Estimates from a network trained on simulations (not calculations):

* non-crystalline Ge–Sb–Se (34 at.% Ge, 8 at.% Sb and 58 at.% Se): an ML model of a learned potential density 4.6 g/cm³
* non-crystalline Ge–As–Te–Se (15 at.% Ge, 41 at.% As, 35 at.% Te and 9 at.% Se): an ML model of a learned potential density 5.0 g/cm³
* non-crystalline SiAlLaO$_{x}$ (Si:Al:La = 53:37:10): an ML model of a learned potential density 2.9 g/cm³
* non-crystalline GeSrTaO$_{x}$ (Ge:Sr:Ta = 56:33:11): an ML model of a learned potential density 4.4 g/cm³
* non-crystalline SiScO$_{x}$ (Si:Sc = 68:32): an ML model of a learned potential density 2.6 g/cm³
* non-crystalline Ge–Si–Se (9 at.% Ge, 3 at.% Si and 88 at.% Se): an ML model of a learned potential density 3.9 g/cm³
* non-crystalline Ta-Si-Al-O-N (cation ratio Ta:Si:Al = 45:40:15, N/(N+O) = 0.17): an ML model of a learned potential density 4.8 g/cm³
* non-crystalline Si-Al-Sr-O-N (cation ratio Si:Al:Sr = 49:38:13, N/(N+O) = 0.06): an ML model of a learned potential density 2.8 g/cm³
* amorphous Al57Sr28Se15 oxide: an ML model of a learned potential density 3.5 g/cm³
* non-crystalline SiMgAlO$_{x}$ (Si:Mg:Al = 56:27:17): an ML model of a learned potential density 2.5 g/cm³
* amorphous Si79Sc12Ti9 oxide: an ML model of a learned potential density 2.3 g/cm³
* non-crystalline SiScO$_{x}$ (Si:Sc = 56:44): an ML model of a learned potential density 2.8 g/cm³